Estimates, from a fitted model

Table. ML-estimated refractive index.
Be3Fe2Ge6O18 1.81
Li0.9Rb0.1H4C4SO6F3 1.56
CrCs1.2K0.8O4 1.74
Pb0.69Ca0.31F2 (Fm-3m, No. 225) 1.68
K2BaCl4H4O2 1.58
Ba2CdF6 1.52
Cs2Cu2S3O12 1.61
AlBaRb2F7 1.43
Sm2Na2B2TeO10 1.78
Ru2Tb2S7 3.63
Se0.84B0.16 2.69
CaCl2O6 1.54
GaZn3LaBaO7 1.95
AgAl(WO4)2 2.21
AlSrKF6 1.38
SnCuF4 1.76
HgEu2I4 2.13
Ag6CaO4 2.54
CrBaSe4 2.97
BiSCl0.99Br0.01 2.81
ZnCd3Te2Cl4 2.13
HgRbCl3 1.75
BS3O9F3 1.46
Ba0.0264Pb0.3036Cd0.541Sr0.129F2 1.63
FeAlKGe2O7 1.66
Ir0.05Br0.95Cl3 2.10
OH4FeF3 1.42
Bi6Cu2Y4O17 2.30
SrBa3Cs2F10 1.47
Mg5Rb2Sb4 2.99
Sr3ZnTa1.88Sb0.12S9 2.71
Fe2Sr3Si3O12 1.85